Rough figures, taken from calculations and perturbed at random

At the approximate HSE level, a defect pair of a F atom occupying an O lattice site and a N atom occupying an O lattice site in monoclinic hafnium oxide shows a trap level E_t − E_v (+3/0) of 1.72 eV.
At the approximate r²SCAN level, V_Si-mediated Al_Si diffusion in 4H-silicon carbide (P6_3mc, hexagonal) (charge state -2, unpaired electrons: 3) (remark: The lowest form has the vacancy as far from the guest as the definition allows, so they may repel, and be kept together only by the definition; If the spin changes on the way, to 1 unpaired electrons, the barrier in r2SCAN could be as low as 3.64 eV) shows an E_mig within the (0 0 1) plane of 4.04 eV.
At the approximate HSE level, a defect pair of an Al atom occupying a Hf lattice site and an O-site vacancy in HZO (HfZrO4) (Pc, monoclinic) (an ordered alloy) (remark: the host may rearrange around Al_Hf(+1)) shows a binding energy (Fermi level at the host's own trapped hole's level, positive if bound) of 0.82 eV.
At the approximate HSE level, a defect pair of a Hf atom occupying a Zr lattice site and a native O interstitial in monoclinic zirconia shows a trap level E_t − E_v (0/-2) of 2.1 eV.
According to approximate HSE, a defect pair of a Cd atom occupying a Ga lattice site and a Sc atom occupying a Ga lattice site in wurtzite gallium nitride has a binding energy ((Cd_Ga–Sc_Ga)′ formed from Cd_Ga′ + Sc_Ga×, positive if bound) of 0.07 eV.
At the approximate HSE level, a defect pair of a Sn atom occupying a Si lattice site and a Si-site vacancy in α-quartz silica (P3_221, trigonal) (remark: Sn_Si–v_Si(0) may not be converged; Sn_Si–v_Si can rearrange into a lower defect) shows a binding energy ((Sn_Si–V_Si)× formed from Sn_Si× + V_Si×, positive if bound) of 1.49 eV.
According to approximate HSE, a defect pair of a Sn atom occupying a Ga lattice site and a Zn atom occupying a Ga lattice site in beta-gallium oxide (C2/m, monoclinic) has a binding energy (neutral defects, positive if bound) of 3.62 eV.
According to approximate HSE, vanadium in an interstitial position in diamond cubic silicon (Fd-3m, cubic) has a trap depth E_c − E_t (+2/+1) of 0.99 eV.
At the approximate HSE level, Si on Y's site next to a vacancy of O in cubic Y2O3 (Ia-3) shows a binding energy ((Si_Y–V_O)••• formed from Si_Y• + V_O••, positive if bound) of 1.13 eV.
At the approximate HSE level, a defect pair of a Be atom occupying a Ga lattice site and an In atom occupying a Ga lattice site in ZB gallium arsenide shows a binding energy (E_F at the VBM, positive if bound) of 0.18 eV.
According to approximate HSE, N on O's site next to Ti on Hf's site in HfSiO4 (I41/amd) has a trap depth E_c − E_t (+1/0) of 4.9 eV.
According to approximate HSE, C on As's site next to Si on As's site in cubic BAs (F-43m) has a binding energy (E_F at the CBM, positive if bound) of -0.23 eV.
According to approximate r²SCAN, H interstitial migration in fcc rhodium (Fm-3m, cubic) has an E_mig for 3D diffusion of 0.2 eV.
At the approximate r²SCAN level, Ag migration by the interstitial mechanism in C (Fd-3m) (diamond-cubic, charge +1) shows an E_mig for 3D diffusion of 3.85 eV.
At the approximate HSE level, a defect pair of a Ga atom occupying a Sn lattice site and a N atom occupying an O lattice site in tetragonal rutile tin dioxide (remark: Ga_Sn–N_O(+3) has rearranged away from the named sites; N_O(+4) may not be converged; the host may rearrange around N_O(+4)) shows a binding energy ((Ga_Sn–N_O)••• formed from Ga_Sn′ + N_O••••, positive if bound) of 4.13 eV.
At the approximate HSE level, a defect pair of an Al atom occupying a Si lattice site and a Hf atom occupying a Si lattice site in β-silicon nitride (P6_3/m, hexagonal) shows a trap level E_t − E_v (0/-1) of 0.65 eV.
At the approximate HSE level, a defect pair of a W atom occupying an In lattice site and an In-site vacancy in IGZO (InGaZnO4) (P2/m, monoclinic) (an ordered alloy) (remark: W_In(+3) may not be converged; the host may rearrange around v_In(0)) shows a binding energy (E_F at the VBM, positive if bound) of 0.47 eV.
According to approximate HSE, a defect pair of an Al atom occupying a Ge lattice site and a P atom occupying a Ge lattice site in alpha-quartz germanium dioxide has a binding energy (neutral defects, positive if bound) of 5.4 eV.
At the approximate r²SCAN level, V_Ta-mediated Ag_Ta diffusion in bcc tantalum (Im-3m, cubic) shows an E_mig for 3D diffusion of 0.68 eV.
According to approximate HSE, B interstitial migration in orthorhombic disilicon dinitride oxide (Cmc2_1, orthorhombic) (charge state -1) has an E_mig within the (0 0 1) plane of 3.61 eV.
According to approximate HSE, a defect pair of a Be atom occupying a B lattice site and a Mg atom occupying a B lattice site in hexagonal boron nitride (remark: Be_B–Mg_B(+2) can rearrange into a lower defect) has a binding energy (E_F at the VBM, positive if bound) of 1.66 eV.
According to approximate HSE, a defect pair of a N atom occupying an O lattice site and a Sn atom occupying an In lattice site in bixbyite indium oxide has a binding energy (E_F at midgap, positive if bound) of -0.56 eV.
According to approximate HSE, a defect pair of a La atom occupying an Al lattice site and an Al-site vacancy in corundum (alumina) (remark: La_Al–v_Al(-3) may not be converged; La_Al–v_Al can rearrange into a lower defect; v_Al can rearrange into a lower defect) has a binding energy (E_F at midgap, positive if bound) of 1.04 eV.
At the approximate r²SCAN level, H interstitial migration in zincblende cadmium telluride (F-43m, cubic) (charge state +1) shows an E_mig for 3D diffusion of 0.37 eV.
At the approximate r²SCAN level, V_Y-mediated Hf_Y diffusion in rhombohedral yttrium oxyfluoride (R-3m, rhombohedral) (charge state -2) shows an E_mig within the (0 0 1) plane of 3.09 eV.
At the approximate HSE level, a defect pair of a Si-site vacancy and O in an interstitial position in zincblende SiGe (an ordered alloy) (remark: v_Si–O_i(0) can rearrange into a lower defect) shows a binding energy (neutral defects, positive if bound) of 0.74 eV.
At the approximate HSE level, Y on Al's site next to Zn on Al's site in wurtzite AlN (P63mc) shows a binding energy ((Y_Al–Zn_Al)× formed from Y_Al× + Zn_Al×, positive if bound) of 0.27 eV.
According to approximate r²SCAN, Al migration by the vacancy mechanism in TiN (Fm-3m) (rock-salt, on Ti's site, paired with a vacancy of Ti) (remark: The lowest form has the vacancy as far from the guest as the definition allows, so they may repel, and be kept together only by the definition) has an E_mig for 3D diffusion of 3.59 eV.
According to approximate r²SCAN, Ti migration by the interstitial mechanism in LaAlO3 (R-3c) (rhombohedral, charge +4) (remark: In r2SCAN a form with the displaced host atom further from the guest, or the host further rearranged, lies up to 0.3 eV below the lowest compact form) has an E_mig for 3D diffusion of 2.17 eV.
At the approximate r²SCAN level, Li interstitial migration in bulk 2H-molybdenum disulfide (P6_3/mmc, hexagonal) (charge state +1) shows an E_mig within the (0 0 1) plane of 0.05 eV.